compound; symmetry; method; high-frequency edge of the phonon DOS [1/cm]
CsLaTe2; R-3m; ML-r²SCAN+rVV10; 156
AlGaP2; R3m; ML-DFT-r2SCAN; 478